Estimated by a model fitted to DFT

Formula; Theory; Remark; Work of separation [J/m²]
NdPt2 (110) (Fd-3m)/Gd2O3 (110) (Ia-3) interface; ML-r²SCAN+rVV10; this method failed a lab check: work of separation; 1.9
V (110) (Im-3m)/Mg2Si (110) (Fm-3m) interface; ML-r²SCAN+rVV10; this method failed a lab check: work of separation; 2.7
Im-3m W(111) on P6/mmm ZrB2(10-11); ML-r²SCAN+rVV10; -; 3.9
TaP (001) (I41md)/TbTe (100) (Fm-3m) interface; ML-r²SCAN+rVV10; -; 2.3